A neutral N vacancy in Fe7PtN2 (Fm-3m) (N-rich) was studied in ML-DFT-r2SCAN, where its defect formation enthalpy ΔH_f equals 0.9 eV.